compound, symmetry, functional, remark, result
rhombohedral Zr₅Sc₂B₁₂N, R-3m, ML-r²SCAN, -, estimated band gap 0.00 eV
CdTe/Zn₀.₁₈₇₅Cd₀.₅Mg₀.₃₁₂₅Te interface on Zn₀.₃₇₅Cd₀.₆₂₅Te(001), -, ML-HSE06+SOC, this method failed a lab check, hole barrier from the first layer into the second 0.27 eV